Machine-learning estimates for known or invented materials:

Formula	Symmetry	Case	Functional	Remark	Result
hexagonal Ta2CoAl3	P6_3/mmc, hexagonal	-	ML-r2SCAN+rVV10	-	E_form -0.4 eV per atom
Hf14Ge2Se12N3	P1	(101) surface	an ML model of the study of adsorption in HSE06 (starting from r2SCAN's structures)	-	energy of adsorption of CO from the Heyd–Scuseria–Ernzerhof (HSE06) functional -1.9 eV
C2/m CuAl(11-2) on R-3m SrNiF6(11-20)	-	-	ML-r2SCAN+rVV10	this method failed a lab check	work of separation per unit area 3.9 J m⁻²
ZnxCd1−xTe (x = 0.3125)–CdTe heterointerface, coherently strained to (001)-oriented CdTe	-	-	ML-HSE06+SOC	this method failed a lab check	ΔE_c (CdTe relative to Zn0.3125Cd0.6875Te) -0.1 eV